Calculated results with some random noise added

bixbyite In2O3 [Ia-3], Mg on In's site next to a vacancy of In
functional: approximate DFT-HSE06
remark: the host may rearrange around Mg_In–v_In(+1); the host may rearrange around v_In(+1)
pair binding energy for Mg_In (q = 0) + V_In (q = +1) → (Mg_In-V_In) (q = +1) (positive means attraction): 0.9 eV

monoclinic HfO2 [P21/c], N on O's site next to Y on Hf's site
functional: approximate DFT-HSE06
pair binding energy for n-type limit, EF = Ec (positive means attraction): 0.04 eV